Estimated by a model fitted to DFT

HfO2 (Pca21, no. 29), complex formed by carbon at the oxygen position and a vanadium interstitial defect by ML-predicted HSE => binding energy of the complex (energy cost of separating the pair) for C(O)^{••••••} + vanadium(i)^{••} ⇌ (C(O)-vanadium(i))^{••••••••} -1.63 eV